Estimated by a model fitted to DFT

We ran surrogate HSE06 on the Al–La complex (Al_La–La_O) in A-type lanthanum oxide (remark: shallow levels aren't counted) and found that its trap level E_t − E_v (3+/+) is 3.18 eV.

We ran estimated HSE06 on a pair made of B-site Zn and a B antisite on the N site in h-boron nitride (remark: shallow levels aren't counted) and found that its trap level E_t − E_v (2+/+) is 1.23 eV.

We ran estimated HSE06 on Al on Si's site next to Ba on C's site in 4H-SiC (P63mc) (remark: shallow levels aren't counted) and found that its trap level E_t − E_v (-/2-) is 2.64 eV.

When the Sn–Li complex (Sn_Hf–Liᵢ) in polar orthorhombic hafnium oxide (Pca2₁, orthorhombic) is calculated with ML-estimated HSE06 (remark: shallow levels aren't counted), the trap level E_t − E_v (+/-) is 4.42 eV.

When a complex of Zn-site P and Zn-site K in zinc-blende ZnS is calculated with ML-HSE06 (remark: shallow levels aren't counted), the trap level E_t − E_v (0/2-) is 2.75 eV.

We ran surrogate HSE06 on C on Ga's site next to Ta on Ga's site in wurtzite GaN (P63mc) (remark: shallow levels aren't counted) and found that its trap level E_t − E_v (3+/2+) is 2.15 eV.

We ran surrogate HSE06 on the vacancy–Ni complex (v_Y–Niᵢ) in bixbyite yttrium oxide (remark: shallow levels aren't counted) and found that its trap level E_t − E_v (-/2-) is 3.12 eV.

When the Ag–Y complex (Ag_Zn–Y_Zn) in sphalerite zinc telluride is calculated with estimated HSE06 (remark: shallow levels aren't counted), the trap level E_t − E_v (+/0) is 0.01 eV.

We ran ML-estimated HSE06 on the B–Zr complex (B_Si–Zr_Si) in beta-silicon nitride (P6₃/m, hexagonal) (remark: shallow levels aren't counted) and found that its trap level E_t − E_v (0/-) is 0.91 eV.

When the P–Zn complex (P_Al–Zn_Al) in rhombohedral perovskite lanthanum aluminate is calculated with estimated HSE06 (remark: shallow levels aren't counted), the trap level E_t − E_v (2+/+) is 0.42 eV.

When the B–F complex (B_Zr–F_O) in zircon (ZrSiO₄) is calculated with ML-HSE06 (remark: shallow levels aren't counted), the trap level E_t − E_v (+/0) is 0.58 eV.

When C on O's site next to In on Mg's site in MgO (Fm-3m) is calculated with ML-predicted HSE06 (remark: shallow levels aren't counted), the trap level E_t − E_v (0/-) is 3.76 eV.